ML-r2SCAN+rVV10 shifted to the HSE06 gap predicts that orthorhombic SrMnGeS4 (space group Fdd2, orthorhombic) has a long-wavelength refractive-index anisotropy of 0.100.
ML-r2SCAN+rVV10 shifted to the HSE06 gap predicts that monoclinic CaIn2Ge2Se7 (space group P21, monoclinic) has a long-wavelength refractive-index anisotropy of 0.119.
ML-r2SCAN shifted to the HSE06 gap predicts that triclinic SnV5S8 (space group P1, triclinic) has a long-wavelength refractive-index anisotropy of 0.50.
ML-r2SCAN shifted to the HSE06 gap gives Sr2Sn (space group Pnma) a long-wavelength refractive-index anisotropy of 0.126.
ML-r2SCAN+rVV10 shifted to the HSE06 gap gives monoclinic Ge4H12AgNS5 (space group Cc, monoclinic) a long-wavelength refractive-index anisotropy of 0.069.
ML-r2SCAN shifted to the HSE06 gap predicts that orthorhombic Rb2Li14Ti3O14 (space group Immm, orthorhombic) has a long-wavelength refractive-index anisotropy of 0.028.
ML-r2SCAN+rVV10 shifted to the HSE06 gap predicts that triclinic C13H12Bi2O3 (space group P-1, triclinic) has a long-wavelength refractive-index anisotropy of 0.184.
ML-r2SCAN shifted to the HSE06 gap predicts that triclinic Al16Hf7PO39N (space group P1, triclinic) has a long-wavelength refractive-index anisotropy of 0.033.
ML-r2SCAN shifted to the HSE06 gap gives rhombohedral AgSc2F7 (space group R-3m, rhombohedral) a long-wavelength refractive-index anisotropy of 0.0257.
ML-r2SCAN+U shifted to the HSE06 gap gives monoclinic Sr2VO(SbO4)2 (space group Cc, monoclinic) a long-wavelength refractive-index anisotropy of 0.081.
ML-r2SCAN shifted to the HSE06 gap predicts that monoclinic K2Li2TcIrS6 (space group C2, monoclinic) has a long-wavelength refractive-index anisotropy of 0.57.
ML-r2SCAN+rVV10 shifted to the HSE06 gap predicts that orthorhombic SrPbS3 (space group Pnma, orthorhombic) has a long-wavelength refractive-index anisotropy of 0.231.